According to ML-r2SCAN+rVV10, KNaAuBi (space group P2_1/m, #11) has a G of 10 GPa.

According to ML-r²SCAN, Sc3NbMn8 (space group P1, #1) has a B0 of 69 GPa.

At the ML-r²SCAN level, La3ScO6 (space group Ia-3) shows an effective mass of holes of 2.9 m_e.

At the ML-r2SCAN+rVV10 level, tetragonal Zr2Si(101)/cubic Au(111) (remark: this method failed a lab check) shows a work of separation of 3.1 J/m^2.

According to an ML model of a dielectric-dependent hybrid with spin–orbit coupling, the β-(Al0.25Ga0.75)2O3–β-(Al0.75In0.25)2O3 heterointerface grown on β-AlIn0.25Ga0.75O3(001) (remark: this method failed a lab check) has a band offset CBM(β-Al1.5In0.5O3) − CBM(β-Al0.5Ga1.5O3) of 0.4 eV.

According to an ML model of the study of a defect (r2SCAN+rVV10, against HSE06's band edges), a lithium interstitial defect (Li(i)) in InAs (indium arsenide) (space group F-43m, #216) (remark: further charges may be stable) has a formation energy of the defect with the Fermi level at mid-gap, under growth conditions that favour it of -0.2 eV.

According to ML-r2SCAN with HSE06 band edges, a lanthanum atom occupying a magnesium lattice site (La(Mg)) in MgGe(BO3)2 (space group R-3, #148) (under the most favorable growth conditions for the defect) (remark: further charges may be stable) has a formation energy for EF in the middle of the band gap of 1.9 eV.

At the ML-r2SCAN+rVV10 level, Al0.54Ge0.21P0.15S0.1 glass (remark: a learned potential made the glass) shows a formation energy per atom (E_form) of -0.3 eV/atom.

According to ML-r2SCAN+U, the (100) surface of In2MoO5 (space group Cmcm) has an E_surf of 0.8 J/m^2.

According to ML-HSE, MgAl2As2Se (space group C2/c, #15) has an estimated Eg of 2.2 eV.

According to ML-RPBE, the (001) face of CsMn2P2 (space group I4/mmm, #139) has a DFT (RPBE) adsorption energy for N* of 1.0 eV.

At the ML-r2SCAN and HSE06 level, LiCuVO4 (space group Imma) shows an optical permittivity ε_opt of 4.2.

At the ML-r2SCAN+rVV10 with HSE06 band edges level, Ga vacancy in GaTe (space group P-421m) (in the growth that favours it most) (remark: further charges may be stable) shows a formation energy for EF in the middle of the band gap of 0.8 eV.

According to ML-DD-r2SCANH with spin-orbit coupling, Li2CdSnS4 (space group C2/m, #12) has an estimated Eg of 2.7 eV.

At the ML-r²SCAN level, Ba4Al12Zn5Ir2 (space group P-4m2) shows an estimated Eg of 0.0 eV.

According to ML-HSE, B12CS2Br12N (space group P2_1/c, #14) has an estimated Eg of 3.4 eV.